Q: What does ML-r²SCAN+U give for FeCoMg<sub>30</sub>O<sub>32</sub> [Pmmm, No. 47] (remark: without LO-TO splitting)?
A: The highest Γ-point phonon frequency is 644 cm-1.

Task: estimate the ML-r2SCAN result for La4Ti3SiO14 [Pm] (remark: without LO-TO splitting).
Answer: highest Γ-point phonon frequency 940 cm-1

Task: estimate the ML-r2SCAN result for Ta<sub>2</sub>Ge<sub>3</sub>AsS<sub>13</sub> [P3<sub>2</sub>21, No. 154] (remark: without LO-TO splitting).
Answer: highest Γ-point phonon frequency 460 cm-1

Q: What does ML-r2SCAN give for MnY₆Ge₂Se₁₄ [#143] (remark: without LO-TO splitting)?
A: The highest Γ-point phonon frequency is 313 cm-1.